# Values estimated by a neural network (not simulated directly)

Formula  Symmetry  Theory  Remark  Result
Rh₂Si/SiGe(110) Schottky contact  -  ML-r2SCAN  -  energy per unit interface area 0.34 J m⁻²
Rb₂KAgO₂  Pnnm, #58  ML-r2SCAN+rVV10  -  B_0 31.6 GPa
calcium hafnate/calcium metagermanate heterojunction, strained to Ba₀.₅Pb₀.₅TiO₃ (001)  -  an ML model of a dielectric-dependent hybrid + spin-orbit coupling  this method failed a lab check  valence band step from CaGeO₃ to CaHfO₃ -0.25 eV
CsSrBi  R3m, #160  ML-r2SCAN, quasi-harmonic to first order  -  mean linear thermal expansion coefficient at 300 K from r2SCAN 20.0 ppm/K